compound	space group	theory	surface energy [J/m2]
Ta2TiSe4S2(010) slab	C2/m	ML-r2SCAN+rVV10	0.50